In₂NO (space group I4₁/amd, no. 141), (101) facet by ML-DFT-r2SCAN → surface energy per unit area 0.57 J/m²